Estimated by a model fitted to DFT

estimated r²SCAN+rVV10 predicts that cubic ZrO2(110) deposited on cubic YNiBi(110) has an interface separation energy of 1.49 J m-2. estimated r²SCAN+rVV10 gives cubic ZrO2(111) deposited on rhombohedral KLaTe2(0001) an interface separation energy of 0.24 J m-2. estimated r²SCAN+rVV10 predicts that cubic NdB6(111) deposited on cubic YPt3(100) has an interface separation energy of 3.25 J m-2. estimated r²SCAN+rVV10 gives Cu(001) on LaPO4(010) (monazite structure) (remark: this method failed a lab check: a work of adhesion's change between two substrates) a work of interfacial separation per unit area of 0.67 J m-2. estimated r²SCAN+rVV10 gives Cmc21 Bi2GeO5(100) on Cmc21 Bi2SiO5(110) an interface separation energy of 0.88 J m-2. estimated r²SCAN+rVV10 gives tetragonal NbP(001) deposited on NaCl-type TmN(100) (remark: this method failed a lab check: work of separation) an interface separation energy of 4.57 J m-2. estimated r²SCAN+rVV10 gives hexagonal NiAs(10-10) deposited on tetragonal Nb5Te4(110) an interface separation energy of 0.89 J m-2. estimated r²SCAN+rVV10 gives orthorhombic ScGe(010) deposited on orthorhombic Ru5Si3(110) an interface separation energy of 3.91 J m-2. estimated r²SCAN+rVV10 predicts that cubic LuMg(111) deposited on InSe(0001) [P6_3/mmc] (remark: this method failed a lab check: work of separation) has an interface separation energy of 2.24 J m-2. estimated r²SCAN+rVV10 gives cubic FeRh(110) deposited on TaN(10-11) [P-62m] an interface separation energy of 3.37 J m-2. estimated r²SCAN+rVV10 predicts that orthorhombic CsS(010) deposited on cuprite Cu2O(111) has an interface separation energy of 0.85 J m-2. estimated r²SCAN+rVV10 predicts that YF3(010) with a Tl(0001) overlayer (remark: this method failed a lab check: a work of adhesion's change between two substrates) has a work of interfacial separation per unit area of 0.31 J m-2. estimated r²SCAN+rVV10 predicts that hexagonal MnTe(10-10) deposited on orthorhombic SrH2(011) has an interface separation energy of 1.05 J m-2. estimated r²SCAN+rVV10 predicts that cubic LaZn(110) deposited on L12 VRh3(100) has an interface separation energy of 3.8 J m-2. estimated r²SCAN+rVV10 predicts that hexagonal Pd2Ge(10-10) deposited on tetragonal Sn(101) has an interface separation energy of 2.13 J m-2. estimated r²SCAN+rVV10 predicts that Na(110) on TiAl-ended Ti3AlC(111) (antiperovskite structure) (remark: this method has passed no lab check, and failed one on pairs that react) has a work of interfacial separation per unit area of 1.21 J m-2. estimated r²SCAN+rVV10 gives Pm-3m TiRe(111) on R-3m NaLuS2(10-14) (remark: this method failed a lab check: work of separation) an interface separation energy of 1.65 J m-2. estimated r²SCAN+rVV10 predicts that orthorhombic Ca2Sn(100) deposited on scheelite ZrGeO4(001) has an interface separation energy of 1.17 J m-2. estimated r²SCAN+rVV10 gives orthorhombic TiGe2(010) deposited on B3 AlSb(111)B (remark: this method failed a lab check: work of separation) an interface separation energy of 1.31 J m-2. estimated r²SCAN+rVV10 gives hexagonal LaCu2(10-11) deposited on tetragonal SrAu2O4(100) (remark: this method failed a lab check: work of separation) an interface separation energy of 4.17 J m-2. estimated r²SCAN+rVV10 predicts that I4/mmm Pt2Si(101) on Fm-3m Pd(111) has an interface separation energy of 3.16 J m-2. estimated r²SCAN+rVV10 gives Re(0001) on Sr-ended SrZrO3(010) (orthorhombic perovskite structure) (remark: this method failed a lab check: a work of adhesion's change between two substrates) a work of interfacial separation per unit area of 0.99 J m-2. estimated r²SCAN+rVV10 predicts that cubic Co2MnSi(211) deposited on cubic Si(111) (remark: this method failed a lab check: work of separation) has an interface separation energy of 3.23 J m-2. estimated r²SCAN+rVV10 gives trigonal PtSe2(0001) deposited on L12 Ni3Si(111) an interface separation energy of 1.42 J m-2.